Approximate values from a learned model for known or invented materials (not calculations):

1. FeRh6In3 (space group P21/m): ML-r2SCAN meta-GGA Drude plasma frequency 2.70 eV
2. CdZn2Se3 (space group Cc, no. 9), point defect N_Se: an ML model of the study of a defect (r2SCAN+rVV10, against HSE06's band edges, with one trapped carrier's self-interaction removed) (remark: further charges may be stable) defect formation energy E_f (E_F at midgap, most favorable chemical potentials) 2.17 eV